Surrogate-model predictions

Ti3AlC2(0001) on PrMg(100) by ML-estimated r²SCAN+rVV10 => W_sep 2.4 J m⁻²
TmAu(111) on LiTl(110) by ML-estimated r²SCAN+rVV10 => W_sep 1.61 J m⁻²
YbSi2(10-11) on Ru5Si3(110) by ML-estimated r²SCAN+rVV10 => W_sep 3.76 J m⁻²
ScPO4(110) on CoF2(101) by ML-estimated r²SCAN+rVV10 => W_sep 1.08 J m⁻²
ε-GaSe(0001) on RbBr(110) by ML-estimated r²SCAN+rVV10 => W_sep 0.18 J m⁻²
Pd(110) on AgCu2PS4(110) by ML-estimated r²SCAN+rVV10 (remark: this method failed a lab check: work of separation) => W_sep 1.65 J m⁻²
Fm-3m TiC(100) on Pnma CoB(001) by ML-estimated r²SCAN+rVV10 => W_sep 3.43 J m⁻²
1T'-MoTe2(001) on ZrS(001) by ML-estimated r²SCAN+rVV10 => W_sep 0.46 J m⁻²